Predictions of a model fitted to DFT (not simulated directly)

We ran ML-r²SCAN on Ge2 O6 Zr1 (space group C2/c) and found that its mean κ_lat at 300 K with no phonon–isotope scattering (r2SCAN phonon BTE) is 3.6 W/(m·K).

We ran ML-PBEsol+SOC on HfMn2N3 (space group Immm) and found that its electron-phonon resistivity at 300 K is 64 micro-ohm cm.

We ran ML-HSE06 on a (100) slab of Ca1 Rb6 Se4 (space group Cm) (from the bulk band edges) and found that its ionization energy is 3.33 eV.

When Mn on the Ga site in Ag2 Ga2 Se3 Te1 (space group C2) (under the most favorable growth conditions for the defect) is calculated with ML-r²SCAN+rVV10 with HSE06 band edges (remark: further charges may be stable), the formation energy ΔEf with the Fermi level at the center of the bandgap is 0.35 eV.

When CdSe(0001) contacted by EuSi₂ is calculated with ML-r²SCAN, the interface energy E_int is -1.19 J/m².

When non-crystalline GeSbTeSe (atomic ratio Ge:Sb:Te:Se = 21:6:36:37) is calculated with ML-r²SCAN+rVV10 (remark: a learned potential made the glass), the density is 4.92 g cm⁻³.

When a pair of C_N and N_C antisite defects in C3 Mn6 N1 (space group R3) (charge: 0) is calculated with ML-r²SCAN, the swap energy ΔE_swap for two nearby atoms is -0.16 eV.

We ran ML-RPBE on a (101̄) slab of Pd3 Po2 Rh3 Y2 (space group P2₁/c) and found that its E_ads(O) from RPBE is 0.19 eV.

When Ga7AlO12 (space group R-3) is calculated with ML-r²SCAN+rVV10, the mh* is 3.5 m_0.

We ran ML-HSE06 on Al2 Ba1 O6 Sn1 (space group P4/mmm) and found that its predicted E_gap is 3.54 eV.

When a (0001) slab of Au1 Mg7 (space group P6̄m2) is calculated with ML-RPBE, the E_ads(H) from RPBE is -0.06 eV.

When amorphous Si65Te35 oxynitride with 53% N is calculated with ML-r²SCAN+rVV10 (remark: a learned potential made the glass), the density is 3.90 g cm⁻³.

When amorphous As16Si15Te26Se43 is calculated with ML-r²SCAN+D3 (remark: a learned potential made the glass), the E_form is -0.12 eV atom⁻¹.

We ran ML-r²SCAN on Ag15 Ga3 Mo1 Y6 (space group Im3̄) (remark: without LO-TO splitting) and found that its highest-frequency Γ mode without LO–TO splitting is 208 cm⁻¹.

We ran ML-r²SCAN on Ge1 N4 Si2 (space group Pnma) and found that its εs is 8.7.

We ran ML-r²SCAN+rVV10 on non-crystalline Si–P–Li–O (22.3 at.% Si, 7.5 at.% P, 4.5 at.% Li and 65.7 at.% O) (remark: a learned potential made the glass) and found that its E_form is -2.77 eV atom⁻¹.

When the MgₓZn₁₋ₓO (x = 0.125)–AlₓGa₁₋ₓN (x = 0.5) heterointerface, (0001) orientation, at the in-plane lattice constant of GaN is calculated with ML-HSE06+SOC (remark: this method failed a lab check), the conduction band offset Ec(second layer) − Ec(first layer) is 0.79 eV.

We ran ML-HSE06 on a (0001) slab of K1 Nb1 Te2 (space group P6₃/mmc) (from the bulk band edges) and found that its ionization energy is 1.83 eV.

When non-crystalline TiSiTe (atomic ratio Ti:Si:Te = 21:32:47) is calculated with ML-r²SCAN+rVV10 (remark: a learned potential made the glass), the E_form is -0.21 eV atom⁻¹.

We ran ML-r²SCAN+rVV10 on Os(0001) on top of tetragonal zirconia-type ZrO₂(101) (remark: this method failed a lab check) and found that its work of separation W_sep is 1.57 J/m².

We ran ML-r²SCAN on Ga2 Se1 Te2 (space group I4₁md) and found that its εs is 8.9.

We ran ML-r²SCAN+rVV10 on Fm-3m Cs2SnCl6(110) on Fm-3m NdSe(100) (remark: this method failed a lab check) and found that its work of separation W_sep is 1.29 J/m².

When CsGa₄Rh(CO)₂₀(C₂HNF₂)₃(CN)F₂ (space group P1) is calculated with ML-r²SCAN+rVV10, the formation enthalpy is -0.94 eV atom⁻¹.

When IrGa on 4H-SiC(000-1) is calculated with ML-r²SCAN with HSE06 band edges (remark: this method failed a lab check), the electron Schottky barrier is 1.30 eV.

We ran ML-r²SCAN+rVV10 on Be1 Cd1 S2 (space group Cm) and found that its predicted E_gap is 2.74 eV.

We ran ML-r²SCAN on Ca on AlAs(110) and found that its interface energy E_int is -2.27 J/m².

When Cs2 F9 In1 Na1 Y1 (space group Cc) is calculated with ML-r²SCAN, the average electron effective mass is 0.67 m_0.

When Mg on the Ga site in gallium(III) oxide (space group C2/m) is calculated with ML-HSE06 (remark: further charges may be stable), the E(1+/0) - E_VBM is 0.36 eV.

When cubic YAg(110)/tetragonal CaCrO₄(101) is calculated with ML-r²SCAN+rVV10 (remark: this method failed a lab check), the work of separation W_sep is 2.95 J/m².

When Bi2 Co1 Fe1 O6 (space group R3) is calculated with ML-r²SCAN, the εs is 42.3.

When Ca1 La1 Mn1 N4 (space group P2₁/m) is calculated with ML-HSE06, the electronic part of the relative permittivity (εel) is 5.92.

We ran ML-r²SCAN+rVV10 with HSE06 band edges on P63/mmc V2GaC(0001) on P21/c Mg3P2O8(011) (remark: this method failed a lab check) and found that its electron Schottky barrier is 2.47 eV.